Throughout this document, values are a machine-learned model's estimates of what the named functional would produce, not calculations or measurements. Some random noise has been added.

Entry for Ru on Si's site next to interstitial O in diamond cubic Si (Fd-3m): estimated DFT-HSE06 pair binding energy (neutral pair from neutral constituents, isolated defects minus complex) = 0.0 eV.
Estimated DFT-r2SCAN puts the segregation energy per dopant atom for an extra O atom between lattice sites at the buried interface of Yb3Ge5 (AlB2 type with ordered vacancies)-covered Si (111) (remark: an idealized interface) at -1.8 eV.
Estimated DFT-r2SCAN relaxed separation energy per unit area for the Cu (111)/TiN (001) (rock salt structure) junction incorporating 7.0e14 B atoms per square centimetre (remark: not checked against measurements): 2.3 J/m2.
Note on an interstitial S atom neighboring Cd incorporated on the Zn sublattice (Sᵢ–Cd_Zn) in InGaZnO₄ (IGZO) (P2/m, an ordered alloy): binding energy E_b (neutral pair from neutral constituents, positive if bound) with estimated DFT-HSE06 is 0.54 eV.
The estimated DFT-r2SCAN data give the relaxed film-substrate work of separation for Mo (110) in contact with CaF2 (111) (fluorite structure) across an interface containing 0.55 ML of N (remark: not checked against measurements) as 0.1 J/m2.
Our estimated DFT-HSE06 estimate of the interstitial trapping energy (energy before capture minus energy after, neutral charge states throughout) for the Ru_i defect bound to a vacancy whose nearest neighbours include two S in Ge is 2.6 eV.
Density functional theory with estimated r2SCAN+rVV10 puts the work of separation for the W (110)/Nb2O5 (111) (B-type pentoxide structure) interface with 1/4 ML of N (remark: this method failed a lab check: a work of adhesion's change between two substrates) at about 1.58 J/m2.
Estimated DFT-HSE06 binding energy (positive if bound) for neutral defects for the S–Ag complex (S_Si–Ag_Ge) in zinc-blende SiGe (F-43m, alloy in an ordered configuration): 2.1 eV.
